Estimates, from a fitted model

# ML-estimated IP [eV]
K3CoS3: 3.41
Bi0.02Pb0.98S: 4.81